Estimates, from a fitted model

# ML-estimated electron affinity EA [eV]; ML-estimated highest phonon frequency [cm-1]; ML-estimated Debye temperature [kelvins]
ClH₆NSnO₃ (Pm3̄m) = 3.02, 3257, 324
InP0.96Sb0.04 = 4.56, 322, 296
SrCdSiSe4 = 3.36, 429, 212
RbYb₂Br₇ = 3.70, 196, 126
Ca₃.₈₂Ho₀.₁₈P₃ = 2.28, 335, 368
C2O3 = 2.84, 2215, 275
S₀.₉Se₀.₁ = 3.68, 493, 179
Li₄IC₂O₂N₃ = 1.70, 2203, 292
Ne₀.₉₈Rb₀.₀₂ = -1.36, 1073, 94.6
CsK2As = 0.90, 126, 157
NaTl₂Br₃ = 2.37, 117, 125
ZnCr₄O₇ = 3.58, 681, 592
Sn0.1Zr0.9Se2 = 5.08, 261, 214
CsCa₀.₉₈Tm₀.₀₂Br₂.₃₅I₀.₆₅ = 1.22, 209, 140
Se3Rh2 = 4.83, 276, 302
Li₀.₅Ga₀.₅Zn₀.₅₅Ge₁.₄₅N₃ = 3.47, 838, 593
Sm₂Tl₈S₇ = 3.30, 247, 144
Sr₃P₂ (strontium phosphide) = 2.21, 237, 264
Ba₂ZnCd₃Te₆ = 3.23, 176, 165
SrSiAl₂Se₆ = 3.04, 489, 239
SnNa₅CBr₃N₂ = 2.14, 1308, 209
SrAg₂SnS₄ = 4.27, 352, 196
Zn3P1.9As0.1 = 3.60, 358, 337
Zn₁.₅₄Sn₀.₄₆N₂ = 4.25, 694, 464
ScH12C6Se2I3 = 3.09, 3011, 177
CH6NSnF3 = 2.39, 2962, 251
K₃LiC₄O₄N₄ = 0.73, 2133, 278
CaCu₂GeTe₄ = 4.42, 242, 199
BaCs₂GeSe₄ = 2.39, 279, 141
Hg3O7 = 4.63, 963, 169
NaSb0.03Au0.97Cl4 = 5.24, 376, 132